Learned estimates of DFT results (not calculations)

Pd(001) on CaO(110) (rock salt structure) by ML-r2SCAN+rVV10 with HSE06 band edges => electron barrier 2.76 eV
Cs3RbBe6Se8 (Ibam) by ML-r2SCAN+rVV10 => hole mass 1.32 m_e